La3BiN [Pm-3m], (111) surface by ML-r2SCAN+rVV10 → work function 3.20 eV
Hf6Y3CaN3O3 [P-1], (101) surface by ML-DFT-r2SCAN → work function 2.97 eV